Formula	Space group	Method	Result
CaCo6Ge6	I422	ML-r2SCAN, quasi-harmonic to first order	αV/3 at 300 K (r2SCAN) 13 ppm/K
Ti6SiN4	P6_3/mmc	ML-r2SCAN, quasi-harmonic to first order	αV/3 at 300 K (r2SCAN) 7 ppm/K
Te2NiGa10	I4/mmm	ML-r2SCAN+rVV10, quasi-harmonic to first order	αV/3 at 300 K (r2SCAN) 17 ppm/K
Fr2NaFeF6	Fm-3m	ML-r2SCAN, quasi-harmonic to first order	αV/3 at 300 K (r2SCAN) 30 ppm/K
CaGaNi	F-43m	ML-r2SCAN, quasi-harmonic to first order	αV/3 at 300 K (r2SCAN) 18 ppm/K
Mg2Sb2O7	P2_1/c	ML-r2SCAN, quasi-harmonic to first order	αV/3 at 300 K (r2SCAN) 6 ppm/K
Ra3SnO	R-3	ML-DFT (r2SCAN)	average linear thermal expansion coefficient at 300 K 17 ppm/K
MnMg	Fm-3m	ML-DFT (r2SCAN)	average linear thermal expansion coefficient at 300 K 18 ppm/K
Sr6Hf2Mg2WN10	P-1	ML-DFT (r2SCAN)	average linear thermal expansion coefficient at 300 K 9 ppm/K
Hf2Mg	I4/mmm	ML-r2SCAN, quasi-harmonic to first order	αV/3 at 300 K (r2SCAN) 9 ppm/K
ZrNbAl	P2/m	ML-r2SCAN, quasi-harmonic to first order	αV/3 at 300 K (r2SCAN) 8 ppm/K
CaRu2SiP	Cmme	ML-DFT (r2SCAN)	average linear thermal expansion coefficient at 300 K 8 ppm/K
LaTm2Th3TaO13	R3	ML-r2SCAN, quasi-harmonic to first order	αV/3 at 300 K (r2SCAN) 8 ppm/K
Ge2Se5	F-43m	ML-r2SCAN, quasi-harmonic to first order	αV/3 at 300 K (r2SCAN) 16 ppm/K
Sc4Ti12Ga9O4	Pm-3m	ML-DFT (r2SCAN)	average linear thermal expansion coefficient at 300 K 9 ppm/K
Nd3AlC	Pm-3m	ML-r2SCAN, quasi-harmonic to first order	αV/3 at 300 K (r2SCAN) 8 ppm/K
Hf4Ti2Ga3Ag6	P4_132	ML-DFT (r2SCAN)	average linear thermal expansion coefficient at 300 K 11 ppm/K
Y10Ge4Ru2Pt2Au	P4/mmm	ML-r2SCAN, quasi-harmonic to first order	αV/3 at 300 K (r2SCAN) 12 ppm/K
scandium arsenide (ScAs)	Fm-3m	ML-r2SCAN, quasi-harmonic to first order	αV/3 at 300 K (r2SCAN) 10 ppm/K
Ca2PdH4	Pnma	ML-r2SCAN+rVV10, quasi-harmonic to first order	αV/3 at 300 K (r2SCAN) 18 ppm/K
La3YO6	R-3	ML-r2SCAN, quasi-harmonic to first order	αV/3 at 300 K (r2SCAN) 7 ppm/K
HfCo4C4	R3m	ML-r2SCAN, quasi-harmonic to first order	αV/3 at 300 K (r2SCAN) 7 ppm/K
Ca6Ge2SiO12	P-1	ML-r2SCAN, quasi-harmonic to first order	αV/3 at 300 K (r2SCAN) 10 ppm/K
Ba3In2Te6	I4/mmm	ML-r2SCAN+rVV10, quasi-harmonic to first order	αV/3 at 300 K (r2SCAN) 17 ppm/K
SrLiC6N6	P4/mmm	ML-DFT (r2SCAN)	average linear thermal expansion coefficient at 300 K 22 ppm/K
ZrSc8N9	Cm	ML-DFT (r2SCAN)	average linear thermal expansion coefficient at 300 K 7 ppm/K
Th6Cd23	Fm-3m	ML-r2SCAN, quasi-harmonic to first order	αV/3 at 300 K (r2SCAN) 18 ppm/K
La4Zn2Ga7Ru3Au8	P1	ML-DFT (r2SCAN)	average linear thermal expansion coefficient at 300 K 13 ppm/K
NiCo2	Pnma	ML-r2SCAN, quasi-harmonic to first order	αV/3 at 300 K (r2SCAN) 11 ppm/K
PbSc3Te2	Immm	ML-DFT (r2SCAN)	average linear thermal expansion coefficient at 300 K 13 ppm/K
dimolybdenum carbide (Mo2C)	P-31m	ML-DFT (r2SCAN)	average linear thermal expansion coefficient at 300 K 6 ppm/K
Cu2N2	Immm	ML-r2SCAN+rVV10, quasi-harmonic to first order	αV/3 at 300 K (r2SCAN) 11 ppm/K